# Approximate values from a learned model for possibly hypothetical materials (not first-principles results)

formula; space group; case; method; remark; result
Cd2Ge2As3P; C2; interstitial Li; ML-r2SCAN+rVV10 with HSE06 band edges; further charges may be stable; trap level E_t − E_v (+/0) 0.80 eV
amorphous Si58Sr30Ta12 oxide; -; -; an ML model of a learned potential; -; mass density 3.71 g/cm^3
InSb0.3125As0.6875/InAs interface, strained to InAs (001); -; -; ML-HSE06 + spin-orbit coupling; this method failed a lab check; conduction-band edge of InAs above that of InAs0.6875Sb0.3125 -0.11 eV
crystalline TaTi–a-Al2O3 interface; -; -; ML-r2SCAN; "a learned potential made the glass; this method failed a lab check"; effective work function 3.81 eV
barium monoselenide (BaSe); No. 225; rubidium at the barium position; ML-r2SCAN+rVV10 with HSE06 band edges; further charges may be stable; trap level E_t − E_v (0/−) 0.34 eV
Hf2Zr7Al5Si4N; I4/mmm; -; ML-r2SCAN; -; estimated electronic band gap 0.00 eV
film of ScH2 on Ge(001); -; -; ML-r2SCAN with HSE06 band edges; this method failed a lab check; electron Schottky barrier 0.38 eV
AgBi2InS5; No. 36; temperature: 300; ML-r2SCAN; -; isotope-pure κ_ph at T = 300 K, averaged over directions (BTE, r2SCAN) 0.66 W/mK
YB3O6; Ibam; Si on B's site; ML-HSE06; further charges may be stable; trap level E_t − E_v (0/−) 4.79 eV
HgZn2Be2S5; C2; Hg and Be on each other's sites, charge: 0; ML-r2SCAN+rVV10; -; E_f (close antisite pair) 0.20 eV
amorphous Zr55Si45 oxide; -; -; ML-r2SCAN with HSE06's shift; "a learned potential made the glass; this method failed a lab check"; estimated Tauc-plot optical bandgap 5.48 eV
Zr2Br3NF2; No. 123; -; ML-r2SCAN; -; orientation-averaged linear expansion coefficient α(300 K) 16.1 ×10⁻⁶ K⁻¹
AlP0.8125Sb0.1875/Zn0.6875Cd0.1875Mg0.125S0.75Te0.25 on GaAs(001); -; -; ML-HSE06 + spin-orbit coupling; this method failed a lab check; conduction-band edge of Zn0.6875Cd0.1875Mg0.125S0.75Te0.25 above that of AlP0.8125Sb0.1875 0.07 eV
InB7N8; No. 8; -; ML-r2SCAN; -; orientation-averaged linear expansion coefficient α(300 K) 2.7 ×10⁻⁶ K⁻¹
KTaO3/Na0.5K0.5TaO3 interface, strained to KSbO3 (001); -; -; an ML model of a dielectric-dependent hybrid + spin-orbit coupling; this method failed a lab check; valence-band edge of KTaO3 above that of K0.5Na0.5TaO3 -0.02 eV
non-crystalline Si0.43Mg0.2La0.2Al0.17O0.646N0.646; -; -; ML-r2SCAN with HSE06's shift; "a learned potential made the glass; this method failed a lab check"; estimated Tauc-plot optical bandgap 4.39 eV